All results below come from a machine-learned surrogate that estimates what the named method would give; none is a calculation or measurement. Some random noise has been added.

The ML-predicted HSE06 result for the binding energy of the complex (neutral defects, isolated defects minus complex) of interstitial fluorine complexed with interstitial zinc in rhombohedral lanthanum aluminum oxide (R-3c, rhombohedral) is about 4.4 eV.
[ML-predicted r²SCAN+rVV10] The work of separation after relaxation for the Rh(111)/Si-terminated La2SiO5(010) boundary decorated with fluorine at 12.9 atoms per nm² (remark: this method failed a lab check: a work of adhesion's change between two substrates) is 1.54 J m⁻².
The predicted binding energy (positive if they attract) (between neutral defects) for the O_Se-As_Se complex in zinc(II) selenide, using ML-predicted HSE06, is 0.2 eV.
Within the ML-predicted HSE06 approximation, the complex binding energy for neutral pair from neutral constituents (> 0 is attractive) for a complex of chromium at an interstitial site and a boron vacancy defect in h-boron nitride takes the value about 8.5 eV.
The ML-predicted HSE06 binding energy (energy cost of separating the pair) for neutral pair from neutral constituents for a complex of interstitial sodium and substitutional titanium in Si-I is about 1.0 eV.
Property: interfacial segregation energy; system: beryllium at a site normally held by Si at the interface of Sb on SiGe(100) (remark: an idealized interface); ML-predicted r2SCAN value: about -1.6 eV.
Checked the ML-predicted r2SCAN segregation energy (best interface site versus semiconductor bulk, negative values favour pile-up) for the Pt_i defect at the Si(100) face beneath a layer of Re (remark: an idealized interface) and got about -3.4 eV.
The entry for the niobium interstitial placed at the Pt2Sn3 (relaxed from COD 1522860)-on-Si(111) interface (remark: an idealized interface) records the ML-predicted r2SCAN segregation energy (final minus initial energy as the dopant leaves the semiconductor interior for the best interface site) as about -2.0 eV.
With ML-predicted r2SCAN, the work of separation after relaxation for NiAl(110) on Ti-terminated TiB2(0001) with boron at an areal density of 3.4 nm^-2 trapped beneath the film (remark: not checked against measurements) is 3.7 J m⁻².
For the N interstitial paired with substitutional Al in cubic C (Fd-3m), the binding energy (neutral pair from neutral constituents, positive if bound) expected from ML-predicted HSE06 is 2.4 eV.
According to ML-predicted r²SCAN+rVV10, the work of separation after relaxation for the Li(110)/HfC(110) junction incorporating an amount of hydrogen equivalent to 0.55 ML (remark: this method has passed no lab check, and failed one on pairs that react) equals about 2.48 J m⁻².
Next is In(101) on ZnO(11-20) with 0.75 ML of carbon between them (remark: not checked against measurements), where ML-predicted r2SCAN puts the impurity-modified work of separation at 0.21 J m⁻².
Q: What is the ML-predicted HSE06 binding energy (positive if they attract) (between neutral defects) for a vacancy of O next to interstitial Pd in α-Al2O3 (R-3c)? A: 5.54 eV.
According to ML-predicted HSE06, the binding energy (positive if they attract) (between neutral defects) for the ($\mathrm{Zn_{i}}$–$\mathrm{Ba_{Si}}$) defect complex in Si-I equals 2.7 eV.
The ML-predicted r²SCAN+rVV10 number for the relaxed adhesion energy (work per area to split the interface, minimized over which surface keeps the impurity) of the Pb(001)/Sn-terminated Zr2SnC(0001) interface after the addition of fluorine impurities at 6.6e14 cm⁻² (remark: this method has passed no lab check, and failed one on pairs that react) is 0.82 J m⁻².
